- amorphous Hf59Al23Sr18 oxynitride with 50% N: ML-r²SCAN+rVV10 (remark: a learned potential made the glass) density 7.5 g/cm³